NaCaLaH6 (P3); ML-DFT-r2SCAN (remark: without LO-TO splitting); ω_max(Γ): 1223 1/cm
Co2F (Fm-3m); ML-DFT-r2SCAN (remark: without LO-TO splitting); ω_max(Γ): 332 1/cm
C5H10Cl3MoO2 (P-1); ML-DFT-r2SCAN (remark: without LO-TO splitting); ω_max(Γ): 3054 1/cm
LiSr3RhO6 (R-3c); ML-DFT-r2SCAN (remark: without LO-TO splitting); ω_max(Γ): 648 1/cm